Estimates for ideal, clean interfaces

I4/mcm Ta2Ni(110) on R-3m PdCoO2(01-12)
functional: estimated r2SCAN+rVV10
separation work: 4.16 J m⁻²

Sb(0001)/MoSi2(110) interface
functional: estimated r2SCAN+rVV10
remark: this method has passed no lab check, and failed one on pairs that react
ideal work of separation (W_sep): 1.29 J m⁻²

Pd2B(101) on a Pd4S(100) substrate
functional: estimated r2SCAN+rVV10
separation work: 3.8 J m⁻²

YZn(100) on a RbErS2(10-14) substrate
functional: estimated r2SCAN+rVV10
remark: this method failed a lab check: work of separation
separation work: 1.29 J m⁻²

TiAl(101) on a Cu(111) substrate
functional: estimated r2SCAN+rVV10
separation work: 3.48 J m⁻²

Al(111) on NbN(001) (rock salt structure)
functional: estimated r2SCAN+rVV10
remark: this method has passed no lab check, and failed one on pairs that react
ideal work of separation (W_sep): 1.76 J m⁻²

ThN(100) on a HgPo(110) substrate
functional: estimated r2SCAN+rVV10
separation work: 1.84 J m⁻²

P63/mmc Ti(0001) on Cmcm Sr2Ta2O7(010)
functional: estimated r2SCAN+rVV10
remark: this method failed a lab check: work of separation
separation work: 2.16 J m⁻²

Ni2B(211) on a Ru(10-11) substrate
functional: estimated r2SCAN+rVV10
separation work: 5.28 J m⁻²

NbPd3(001) on a ThP(100) substrate
functional: estimated r2SCAN+rVV10
separation work: 2.66 J m⁻²

P-6m2 ZrTe(10-10) on Pnma PdSi(101)
functional: estimated r2SCAN+rVV10
separation work: 0.89 J m⁻²

Pm-3n Cr3Si(100) on P6/mmm FeSn(0001)
functional: estimated r2SCAN+rVV10
separation work: 4.39 J m⁻²